Surrogate-model predictions

crystal; case; theory; remark; result
polar orthorhombic HfO2; nearest-neighbor pair of interstitial Be and Li on the Hf site; ML-predicted HSE06; -; binding energy (positive if they attract) (Li_Hf(-3) + Be_i(-2) → Li_Hf–Be_i(-5)) -0.42 eV
4H-SiC; C-site Al complexed with Si-site vanadium; surrogate HSE; shallow levels aren't counted; E(0/+) - E_VBM 0.76 eV